None of the values below was calculated or measured; each is a machine-learned estimate of what the named method would yield. Some random noise has been added.

We report the ML-predicted r²SCAN segregation energy (best interface site versus semiconductor bulk, negative values favour pile-up) for the Ta_i defect placed at the Mg (hcp)-on-SiGe(110) interface (remark: an idealized interface) as about -1.0 eV.
Within the ML-predicted HSE approximation, the pairing energy (> 0 is attractive) for neutral defects for the Fe(i)-Fe(i) complex in zinc-blende gallium phosphide (F-43m) takes the value 1.7 eV.
With the ML-predicted r2SCAN+rVV10 functional, the relaxed adhesion energy (work per area to split the interface, minimized over which surface keeps the impurity) for the Sn(100)-on-polar orthorhombic hafnia-structured ZrO2(210) interface carrying a sheet density of 7.8e14 B atoms per cm² (remark: this method failed a lab check: a work of adhesion's change between two substrates) works out to 0.50 J/m2.
At the ML-predicted HSE level, the interstitial binding energy (relative to the existing neutral cluster and a distant neutral interstitial, positive if bound) for a dopant-vacancy complex of composition Zn4V in α-Ge after capturing interstitial Ag is about 2.54 eV.
For Cu on Si's site next to Zr on Si's site in zinc-blende SiGe (F-43m, an ordered alloy), the association energy (positive if bound) for neutral defects at the ML-predicted HSE level of theory is 0.7 eV.
When Cu on Si(111) with an interstitial Mo atom at the interface (remark: an idealized interface) is treated with ML-predicted r²SCAN, the segregation energy (best interface site versus semiconductor bulk, negative values favour pile-up) is -1.2 eV.
In the case of Mo2N(001) covered first with Si at a coverage of 3/4 ML and then with Ag(001) (remark: not checked against measurements), the relaxed work of separation (impurity left on the energetically preferred surface) from ML-predicted r²SCAN is 1.3 J/m2.
Applied to the dopant-decorated vacancy BeTeV in diamond cubic elemental silicon, ML-predicted HSE gives the total binding energy (energy released on assembling the neutral cluster from isolated neutral defects) as 4.6 eV.
If you need the total complex binding energy (summed formation energies of the neutral constituents minus that of the neutral cluster) for a vacant site bordered by four P in substitutional positions in elemental silicon (Si), ML-predicted HSE gives 7.33 eV.
The pair binding energy (energy cost of separating the pair) for neutral pair from neutral constituents obtained with ML-predicted HSE for the Co–Cu complex (Coᵢ–Cu(Zr)) in ZrHfO₄ (Pc, no. 7, modeled as an ordered alloy) is about 5.76 eV.
The entry for interstitial vanadium next to interstitial W in wurtzite BeO (P63mc) records the ML-predicted HSE pairing energy (positive means attraction) for neutral pair from neutral constituents as about 1.35 eV.
The entry for the (Ru_Si + Zr_Si) complex in zinc-blende SiGe (chemically ordered alloy) records the ML-predicted HSE pairing energy (positive if bound) for neutral pair from neutral constituents as 0.6 eV.
